formula  symmetry  system  method  remark  result
Y2O3  Pnma  O-site S (S_O)  ML-r²SCAN with HSE06 band edges  further charges may be stable  (1+/0) donor level above the valence band 1.17 eV
Zr3BeB5  P-62m  -  ML-DFT (r2SCAN)  -  electron-phonon resistivity at 300 K 8.9 uOhm cm
Ni4Ta2O9  Pbcn  -  ML-r²SCAN+rVV10, averaged at 300 K  -  direction-averaged hole mass 6.9 m0
ThIr3B2  P6/mmm  -  ML-DFT (r2SCAN)  -  ħω_p 4.81 eV
Ta5Mn4Fe  P4/mmm  -  ML-DFT (r2SCAN)  -  ħω_p 3.87 eV
Zn5GeO9  P21/c  -  ML-DFT (r2SCAN)  -  high-frequency dielectric constant 4.06
BaHAuBr4F2  C2  -  ML-DFT (r2SCAN)  -  estimated VBM–CBM gap 1.60 eV
β-Al0.5In0.25Ga1.25O3/β-AlInxGa1−xO3 (x = 0.5) on a (010) β-Ga2O3 substrate  -  -  an ML model of a dielectric-dependent hybrid + SOC  this method failed a lab check  valence-band offset (β-Al0.5In0.25Ga1.25O3 minus β-AlIn0.5Ga0.5O3) 0.14 eV